Values estimated by a neural network for materials that may not exist (not simulated directly).

compound & symmetry & method & hole mass [m_e] \\
\hline
UYK2S4 & P2/m, No. 10 & ML-r2SCAN+rVV10 & 2.42 \\